Rough figures, taken from calculations and perturbed at random

crystal	symmetry	system	theory	remark	binding energy of the complex (energy cost of separating the pair) for (Lu_{Hf}-F_{i})^{-1} from Lu_{Hf}^{-1} + F_{i}^{0} [eV]
monoclinic HfO2	P2_1/c	F in an interstitial position complexed with a Lu atom occupying a Hf lattice site	approximate HSE06	the host may rearrange around Lu_Hf–F_i(-1); Lu_Hf–F_i can rearrange into a lower defect; the host may rearrange around F_i(0); F_i can rearrange into a lower defect	0.55